Surrogate-model predictions for materials that may not exist:

Ge2NbSb2Si [P4mm, no. 99] | ML-r²SCAN | incompressibility: 109 GPa